| crystal | theory | remark | result |
|---|---|---|---|
| Al0.6875Ga0.3125P0.625Sb0.375/InP heterostructure, strained to GaAs (001) | ML-HSE06 with spin–orbit coupling | this method failed a lab check | conduction band offset (second layer relative to the first layer) -0.3 eV |
| TaAs2(10-1) (C2/m) contact on Li2CeN2(0001) (P-3m1) | ML-r²SCAN+rVV10 with HSE06 band edges | this method failed a lab check | n-type SBH 1.8 eV |